{"compound": "In3NbS6", "space_group": "Imm2", "method": "ML-r2SCAN+rVV10", "rigidity modulus [GPa]": 24.2}
{"compound": "CaZr₂O₅", "space_group": "Cmcm, No. 63", "system": "N-for-O substitution (N_O)", "method": "ML-r2SCAN with HSE06 band edges", "remark": "further charges may be stable", "(0/-) defect level above the top of the valence band [eV]": 2.05}
{"compound": "SmGaO₃", "space_group": "P2₁, No. 4", "system": "O self-interstitial (Oᵢ)", "method": "ML-DD-RSH-CAM", "remark": "further charges may be stable; 4f levels left out", "(+/0) defect level above the top of the valence band [eV]": 1.95}
{"compound": "amorphous Nb69Se31 oxide", "method": "ML-r2SCAN+rVV10", "remark": "a learned potential made the glass", "material density [g/cm3]": 4.20}
{"compound": "Pt₅O₄(210) surface", "space_group": "I4/m, No. 87", "method": "ML-r²SCAN", "vacuum work function [eV]": 5.64}
{"compound": "Br dissolved in Ta at 900 K", "method": "ML-r²SCAN", "free energy change per solute atom on segregation from the bulk to grain boundaries [eV]": -1.52}
{"compound": "FeCo (110)/KTmSe₂ (0001) (R3̄m)", "method": "ML-r2SCAN+rVV10 with HSE06 band edges", "remark": "this method failed a lab check; 4f levels left out", "n-type Schottky barrier height [eV]": 2.61}
{"compound": "Mg₃SSe₂(010) surface", "space_group": "Cc, No. 9", "method": "an ML model of the study of adsorption in HSE06+D4 (starting from r2SCAN+rVV10's structures)", "adsorption energy E_ads of CO calculated using HSE06 with the D4 dispersion correction [eV]": -0.53}
{"compound": "TiPdZn(011̄3) surface", "space_group": "P3̄m1, No. 164", "method": "ML-RPBE", "H adsorption energy (RPBE) [eV]": -0.48}
{"compound": "AgAu₄ZnAl₂", "space_group": "R3̄m, No. 166", "method": "ML-r²SCAN", "rigidity modulus [GPa]": 22.0}
{"compound": "MgGeCs₂", "space_group": "I4₁md, No. 109", "method": "ML-r²SCAN", "mean linear CTE at 300 K [ppm/K]": 29.0}
{"compound": "glassy W₀.₈₃Hf₀.₁₇O₂.₈₃", "method": "ML-r2SCAN with HSE06's shift", "remark": "a learned potential made the glass; this method failed a lab check", "estimated Tauc bandgap Eg [eV]": 4.06}